## Immm Rb2PtS2(001) on P6322 SrTa4O11(11-20)
ML-r²SCAN+rVV10 results
remark: this method failed a lab check
ideal work of separation: 0.89 J m-2

## Th (110)/KYS$_2$ (10$\bar{1}$4) junction
ML-r²SCAN+rVV10 results
remark: this method failed a lab check
ideal work of separation: 0.95 J m-2

## K$_2$PtS$_2$ (011)/cubic CdS (111)A junction
ML-r²SCAN+rVV10 results
remark: this method failed a lab check
ideal work of separation: 0.65 J m-2

## V$_3$Si (111)/Ag$_2$ZnSnS$_4$ (001) junction
ML-r²SCAN+rVV10 results
remark: this method failed a lab check
ideal work of separation: 3.28 J m-2